Formula, Functional, Remark, Work of separation per unit area [J/m^2]
Fm-3m Rh(111) on Cmcm ScGe2(010), ML-r²SCAN+rVV10, this method failed a lab check, 4.54
orthorhombic ScAlN2(110) [wurtzite (10-10)]/cubic TbNiSb(110) junction, ML-r²SCAN+rVV10, this method failed a lab check, 1.71
"cubic Au(111)/GaSe(0001) [P-6m2] junction, coincidence cell 2", ML-r²SCAN+rVV10, this method failed a lab check, 0.52
trigonal GaPO4(10-10)/cubic AlAs(110) junction, ML-r²SCAN+rVV10, this method failed a lab check, 0.81
rhombohedral GeSb2Te4(0001)/orthorhombic CaZrO3(010) junction, ML-r²SCAN+rVV10, this method failed a lab check, 0.41
C2/m Ga2O3(100) on P-3c1 Mg4Ta2O9(0001), ML-r²SCAN+rVV10, this method failed a lab check, 0.95
monoclinic ZnWO4(010)/cubic Pd3Sn(111) junction, ML-r²SCAN+rVV10, this method failed a lab check, 0.96
orthorhombic ScGe2(010)/cubic BeSe(110) junction, ML-r²SCAN+rVV10, this method failed a lab check, 0.87
cubic NiSi2(111)/cubic SrS(100) junction, ML-r²SCAN+rVV10, this method failed a lab check, 0.63
tetragonal CaGeN2(001)/tetragonal Zr3GeO8(001) junction, ML-r²SCAN+rVV10, this method failed a lab check, 2.65
orthorhombic YSi(111)/cubic MgO(100) junction, ML-r²SCAN+rVV10, this method failed a lab check, 0.67
Im-3m Ta(100) on P42/mnm GeO2(101), ML-r²SCAN+rVV10, this method failed a lab check, 4.22
orthorhombic LiC(101)/monoclinic NdNbO4(010) junction, ML-r²SCAN+rVV10, this method failed a lab check, 0.76
"cubic NbO(100)/tetragonal MoO2(100) junction, coincidence cell 2", ML-r²SCAN+rVV10, this method failed a lab check, 3.59
P3121 Se(10-10) on P4/mmm K2PdCl4(100), ML-r²SCAN+rVV10, this method failed a lab check, 0.17
orthorhombic Ni2Ge(101)/orthorhombic MgTe2O5(010) junction, ML-r²SCAN+rVV10, this method failed a lab check, 0.99
cubic Al(111)/cubic AlAs(110) junction, ML-r²SCAN+rVV10, this method failed a lab check, 0.84
cubic MgAl2O4(100)/rhombohedral Bi2Se3(0001) junction, ML-r²SCAN+rVV10, this method failed a lab check, 0.53
hexagonal Mg(0001)/orthorhombic NiSi(111) junction, ML-r²SCAN+rVV10, this method failed a lab check, 2.39
tetragonal Ga2AsP(100) [zincblende (110)]/trigonal SiO2(01-11) junction, ML-r²SCAN+rVV10, this method failed a lab check, 1.00
trigonal MgI2(0001)/orthorhombic Bi2TeO5(100) junction, ML-r²SCAN+rVV10, this method failed a lab check, 0.21
"Fm-3m LaS(100) on Fd-3m ZnGa2O4(100), fit 2", ML-r²SCAN+rVV10, this method failed a lab check, 2.50
orthorhombic CaZrO3(100)/hexagonal LiO(0001) junction, ML-r²SCAN+rVV10, this method failed a lab check, 1.00
Fm-3m Co2FeAl(110) on Pnma CaMnO3(001), ML-r²SCAN+rVV10, this method failed a lab check, 2.73